Machine-learning estimates, not calculations

1. 4H-SiC in P63mc, C on Si's site next to In on Si's site: ML-HSE pair binding energy (positive = bound) for C_Si^× + In_Si′ → (C_Si–In_Si)′ 0.2 eV
2. diamond cubic Si, complex formed by potassium at an interstitial site and substitutional carbon: ML-predicted HSE pair binding energy (positive = bound) for C_Si^× + K_i^• → (C_Si–K_i)^• -0.21 eV
3. baddeleyite-type HfO2, complex formed by tungsten incorporated on the hafnium sublattice and titanium incorporated on the hafnium sublattice: estimated HSE pair binding energy (positive = bound) for Ti_Hf′ + W_Hf′ → (Ti_Hf–W_Hf)′′ -0.13 eV
4. monoclinic ZrO2 in P21/c, Cl on O's site next to interstitial N: estimated HSE pair binding energy (positive = bound) for n-type limit, E_F = E_c 0.52 eV